# Neural-network predictions for real and hypothetical materials

formula	space group	method	mean electron mass [electron masses]
Hf3Mg9Sc4N14	R-3	ML-DFT-r2SCAN	0.69
KTc(SeO<sub>4</sub>)<sub>2</sub>	R-3, rhombohedral	ML-DFT-r2SCAN	6.5
Mg<sub>6</sub>Ta<sub>2</sub>Co<sub>3</sub>SbO<sub>18</sub>	Cc, monoclinic	ML-r2SCAN+U	6.4
CsRbMg2F6	P3m1	ML-DFT-r2SCAN	0.48
Sn<sub>2</sub>MoO<sub>4</sub>	Pbam, orthorhombic	ML-r2SCAN+rVV10	0.66
TaC<sub>2</sub>O<sub>6</sub>	P-1, triclinic	ML-HSE06 with spin-orbit coupling where it matters, over all directions	1.34
B<sub>8</sub>H<sub>6</sub>N<sub>2</sub>O<sub>2</sub>	Cc, monoclinic	ML-r2SCAN+rVV10	2.25
Lu2MnSe4	Fd-3m	ML-HSE06 with spin-orbit coupling where it matters, over all directions	0.45